Surrogate-model predictions

ML-predicted r2SCAN+rVV10 gives F-43m ZnTe(110) on P63/mmc LaSeF(10-10) a work of separation of 0.3 J/m².
ML-predicted r2SCAN+rVV10 gives orthorhombic HfSi₂(010) with a W(111) [Pm3̄n] overlayer a work of separation of 4.9 J/m².
ML-predicted r2SCAN+rVV10 gives tetragonal Sn(110) with a cubic ThTe(111) overlayer a work of separation of 2.1 J/m².
ML-predicted r2SCAN+rVV10 predicts that tetragonal TaRu(111) with an orthorhombic TiGe₂(111) overlayer has a work of separation of 3.9 J/m².
ML-predicted r2SCAN+rVV10 gives cubic ScB₁₂(110) with a trigonal Ta₂C(0001) overlayer a work of separation of 5 J/m².
ML-predicted r2SCAN+rVV10 gives Pmmn Cu3Sn(021) on P21/m MoTe2(001) a work of separation of 0.7 J/m².
ML-predicted r2SCAN+rVV10 predicts that cubic LiTl(100) with a tetragonal TiAl₃(001) overlayer has a work of separation of 1.8 J/m².
ML-predicted r2SCAN+rVV10 gives Fe(110) on CaMoO4(001) (scheelite structure) (remark: this method failed a lab check: a work of adhesion's change between two substrates) a work of separation of 1.5 J/m².
ML-predicted r2SCAN+rVV10 gives Ce(111) deposited on rock salt-type NbC(110) (remark: this method has passed no lab check, and failed one on pairs that react) a work of separation of 4.1 J/m².
ML-predicted r2SCAN+rVV10 gives cubic K₂O(110) with a rhombohedral RbLaO₂(0001) overlayer a work of separation of 0.3 J/m².
ML-predicted r2SCAN+rVV10 predicts that cubic ScAl₃(100) with a hexagonal Lu(0001) overlayer has a work of separation of 3.2 J/m².
ML-predicted r2SCAN+rVV10 predicts that hexagonal CrSb(101̄0) with an orthorhombic Ru₂Si(100) overlayer has a work of separation of 3.4 J/m².